- CuLiF4 (space group I4/mcm), (001) surface, from the bulk band edges: ML-hybrid DFT (HSE06) ionization potential 10.50 eV